Task: estimate the ML-r²SCAN with spin–orbit coupling result for monoclinic CoY2O4 (C2/m).
Answer: spin splitting ΔEVB 0.00 meV